{"compound": "NbNi3/GaP(001) Schottky junction", "method": "ML-DFT-r2SCAN", "interfacial energy per unit area (γ_int) [J/m2]": 0.67}
{"compound": "O4Sc5(210)", "space_group": "I4/m", "method": "an ML model of the study of adsorption in HSE06+D4 (starting from r2SCAN's structures)", "HSE06-D4 E_ad of O [eV]": -3.50}
{"compound": "amorphous TiO2-Nb2O5-PbO (molar ratio 84.2:9.3:6.6)", "method": "ML-r2SCAN with HSE06's shift", "remark": "a learned potential made the glass; this method failed a lab check", "estimated Tauc bandgap E_g [eV]": 3.93}
{"compound": "Hf2FeB2", "space_group": "P4/mbm", "system": "(201) surface", "method": "ML-DFT-r2SCAN", "γ_surf [J/m2]": 2.78}
{"compound": "crystalline Hf3TiC4 on amorphous ZrO2", "method": "ML-DFT-r2SCAN", "remark": "a learned potential made the glass", "unrelaxed W_sep [J/m2]": 2.12}
{"compound": "O27Ru2Ta6Te4(100)", "space_group": "P21/c", "method": "ML-DFT-r2SCAN", "VBM depth below vacuum [eV]": 5.70}
{"compound": "Al4Fe3N5(011)", "space_group": "C222", "method": "ML-DFT-r2SCAN", "DFT-r2SCAN adsorption energy of atomic sulfur [eV]": -2.02}
{"compound": "InPd5Zn4(110)", "space_group": "P4/mmm", "method": "an ML model of the study of adsorption in HSE06+D4 (starting from r2SCAN+rVV10's structures)", "HSE06-D4 E_ad of Cl [eV]": -1.04}
{"compound": "Al3N4Sc(111)", "space_group": "Pm-3m", "system": "from the bulk band edges", "method": "ML-DFT-r2SCAN", "VBM depth below vacuum [eV]": 4.18}
{"compound": "Sc4SnSe2As", "space_group": "Pmm2", "method": "ML-DFT-r2SCAN", "plasma frequency [eV]": 3.38}
{"compound": "Ti", "space_group": "P63/mmc", "system": "dilute limit of Sb doping", "method": "ML-DFT-r2SCAN", "E_sol relative to the pure solute element [eV]": -1.33}
{"compound": "interface between La(111) and Si-ended Ti3SiC2(0001)", "method": "ML-r2SCAN+rVV10", "remark": "this method failed a lab check", "interface separation energy [J/m2]": 3.19}